Surrogate-model predictions for real and hypothetical materials:

La2IrPt4V3 (I4mm) by ML-r2SCAN meta-GGA -> plasma frequency 2.33 eV